To the reader: each result here is what a machine-learned model estimates the named functional would give, not a calculation or measurement. Some random noise has been added.

Q: What is the ML-estimated r2SCAN+rVV10 work of separation after relaxation for an interface holding O at 2.9 atoms per nm² between Sb (0001) and B-terminated ZrB$_{2}$ (0001) (remark: this method has passed no lab check, and failed one on pairs that react)? A: 1.0 J m-2.
The ML-estimated DFT-r2SCAN value of the relaxed film-substrate work of separation for Sc (0001) on VB (111) with H at a coverage of 1/4 ML trapped beneath the film (remark: not checked against measurements) is about 3.3 J m-2.
Here the relaxed work of adhesion for the CuAu (101)/LiF (001) junction incorporating an amount of Mn equivalent to 2/3 ML (remark: this method failed a lab check: a work of adhesion's change between two substrates) is given by ML-estimated r2SCAN+rVV10 as about 1.1 J m-2.
The entry for Ru (0001) in contact with O-terminated PdCoO$_{2}$ (0001) across an interface containing 4.2 C atoms per square nanometre (remark: this method has passed no lab check, and failed one on pairs that react) records the ML-estimated r2SCAN+rVV10 relaxed separation work (lower of the values for leaving the impurity on the film or on the substrate) as 3.36 J m-2.
